compound & space group & system & method & remark & result \\
\hline
AuMg$_{2}$Rh$_{3}$ & P$\bar{3}$m1, trigonal & - & ML-r²SCAN & - & predicted E$_{g}$ 0.0 eV \\
BeC$_{2}$N$_{2}$S$_{2}$ & C2, monoclinic & at T = 300 K & ML-r²SCAN & - & isotopically pure lattice thermal conductivity 15 W/(m K) \\
Ga$_{2}$H$_{2}$HfMg & P4/m, tetragonal & - & ML-r²SCAN & - & plasma energy 4.5 eV \\
Nb$_{3}$Sb/GaN (000$\bar{1}$) & - & - & ML-r2SCAN with HSE06 band edges & this method failed a lab check & n-type SBH 0.6 eV \\
VRh & P4/mmm & (101) surface & ML-r²SCAN & - & surface energy σ 2.4 J m⁻² \\
amorphous Y61S32Sc7 oxide & - & - & ML-HSE06 & a learned potential made the glass & predicted E$_{g}$ (with band tails) 5.5 eV \\
Ba2Au5Ga4 & Fmmm & - & ML-r²SCAN & - & plasma energy 3.9 eV \\
ErNaO$_{2}$ & C2/c, monoclinic & O vacancy & ML-HSE06 & further charges may be stable; 4f levels left out & acceptor ionization energy (0/-) 5.9 eV \\
BL NbF$_{4}$ & - & - & ML-r2SCAN+rVV10 & this method failed a lab check & ideal work of separation 0.43 J m⁻² \\
Ca$_{3}$Co$_{3}$CuRh$_{2}$Si$_{6}$ & Cmmm, orthorhombic & - & ML-r2SCAN, quasi-harmonic to first order & - & r2SCAN-calculated average linear thermal expansivity at T = 300 K 10 ppm/°C \\
amorphous SiO2/HfO2 with an oxide layer of 75% V and 25% Gd & - & - & ML-r²SCAN & a learned potential made the glass; this method failed a lab check; the HfO2 is largely crystalline & Vth change -0.24 V \\
Y3Sc6Ti12In2Co8 & Cmce & - & ML-r²SCAN & - & electron-phonon resistivity at 300 K 147 μΩ-cm \\
Sr (001) bonded to Hf-terminated SrHfO$_{3}$ (101) & - & - & ML-r2SCAN+rVV10 with HSE06 band edges & - & n-type SBH 0.8 eV \\
Ba5In2Se6 & P-1 & - & ML-r²SCAN & without LO-TO splitting & highest optical phonon frequency at Γ 174 1/cm \\
Mg$_{6}$O$_{13}$Pd$_{4}$Sr (1 0 1) & P2$_{1}$, monoclinic & - & ML-r²SCAN & - & E$_{vac}$ − E$_{VBM}$ 4.5 eV \\
Ca$_{2}$Hf$_{7}$O$_{16}$ & R$\bar{3}$, rhombohedral & Nb atom occupying a Hf lattice site & ML-HSE06 & further charges may be stable & (+/0) defect level above the top of the valence band 4.0 eV \\
F-43m ZnSe(110) on Cmcm CsCuO(110) & - & - & ML-r2SCAN+rVV10 & this method failed a lab check & work of separation W$_{sep}$ 0.2 J m⁻² \\
BaOSc$_{2}$Se$_{3}$ (1 3 0) & Cmcm, orthorhombic & - & ML-r²SCAN & - & E$_{vac}$ − E$_{VBM}$ 4.8 eV \\
Mn5ZrIr6 & Immm & - & ML-r²SCAN & - & predicted E$_{g}$ 0.0 eV \\
TiZrCu2 & P1 & - & ML-r2SCAN, quasi-harmonic to first order & - & r2SCAN-calculated average linear thermal expansivity at T = 300 K 11 ppm/°C \\
In0.0625Al0.6875Ga0.25As/AlAs on AlP(001) & - & - & ML-HSE06+SOC & this method failed a lab check & valence band step from the second layer to the first layer 0.2 eV \\
Ac2HfP2N6 & R-3m & (01-15) surface & ML-r²SCAN & - & surface energy σ 1.4 J m⁻² \\
fcc Cu (100)/trigonal Ag$_{2}$BaS$_{2}$ (0001) stack, coincidence cell 2 & - & - & ML-r2SCAN+rVV10 with HSE06 band edges & this method failed a lab check & n-type SBH 0.4 eV \\
monoclinic O$_{7}$Sm$_{2}$Ti$_{2}$ & - & S at an interstitial site & an ML model of the study of a defect (r2SCAN, against HSE06's band edges) & further charges may be stable & mid-gap defect formation energy in the most favourable chemical-potential limit 3.5 eV \\